{"compound": "ScB2 on 4H-SiC(000-1)", "method": "ML-r2SCAN", "areal energy density of the interface [J m-2]": 0.82}